These calculated values have been blurred a little, so none is exact.

We consider Mg_Ga or Mg_In at the In₀.₂₅Ga₀.₇₅N/GaN(0001) interface (2.85×10¹⁴ per cm²), for which the approximate r²SCAN energy of segregation to the interface from within In₀.₂₅Ga₀.₇₅N is about -0.04 eV.
In the approximate HSE description of the Ba–S complex (Ba_Hf–S_O) in baddeleyite-type HfO₂, the metastable double donor level (+2/+1) above Ev is 2.86 eV.
For the Ga₀.₄₃₇₅Al₀.₅₆₂₅Sb/AlSb heterojunction, (001) orientation, at the in-plane lattice constant of AlSb, the VBO (first layer − the second layer) expected from approximate HSE06 + spin-orbit coupling is about 0.27 eV.
Checked the approximate r²SCAN upper-bound migration barrier for 3D percolation for interstitial B (Bᵢ) diffusion in α-quartz GeO₂ (#152, +3 charge state) (remark: r2SCAN's barrier changed by +0.32 eV from the smaller supercell to the larger, so it may not be converged in the cell's size) and got 1.04 eV.
The approximate r²SCAN unrelaxed W_sep for the crystalline Os₃Zr–amorphous ZrO₂ interface, interfacial oxygen 4.5 nm⁻² (remark: a learned potential made the glass) is 3.3 J/m2.
